Neural-network predictions

YTcC2 (P21, monoclinic); ML-r2SCAN; DOS at EF: 0.294 per eV per atom
CaMg2Hg4Pb2Br16 (C2/m); ML-r2SCAN+rVV10 shifted to the HSE06 gap; refractive index along the c axis at 589 nm: 2.18
Gd(BF4)3 (P63/m, hexagonal), substitutional lead on the gadolinium site (Pb_Gd); ML-r2SCAN with HSE06 band edges (remark: further charges may be stable); Ec − ε(+1/0): 7.20 eV
PbMnTeO6 (P312, trigonal); ML-r2SCAN+U and HSE06; absolute value of the hydrostatic piezoelectric charge coefficient: 0.00 pC/N